Machine-learning estimates, not calculations

formula	system	method	remark	result
cubic diamond (C)	complex formed by Cu in an interstitial position and Li in an interstitial position (Cu<sub>i</sub>–Li<sub>i</sub>)	ML-hybrid DFT (HSE06)	shallow levels aren't counted	(1+/2+) CTL below the CBM 3.57 eV
A-La<sub>2</sub>O<sub>3</sub>	complex formed by a substitutional C impurity at the O site and a substitutional F impurity at the O site (C<sub>O</sub>–F<sub>O</sub>)	ML-estimated hybrid DFT (HSE06)	-	pair binding energy for C<sub>O</sub><sup>6+</sup> + F<sub>O</sub><sup>1+</sup> → (C<sub>O</sub>-F<sub>O</sub>)<sup>7+</sup> (energy released on pairing) -0.78 eV